NbFeSe3 (2L) | ML-r2SCAN+rVV10 (remark: this method failed a lab check) | separation energy per unit area: 0.32 J m⁻²
CeThO4(0 1 0) surface (space group Pmmn, orthorhombic), from the bulk band edges | ML-HSE | E_vac − E_VBM: 7.0 eV
Sc2RhGa (space group Fm-3m, cubic) | ML-r²SCAN | bulk modulus: 117 GPa
CsLa3Pt8Ge8 (space group P4/mmm, tetragonal) | ML-r²SCAN | ΔH_f: -0.8 eV atom⁻¹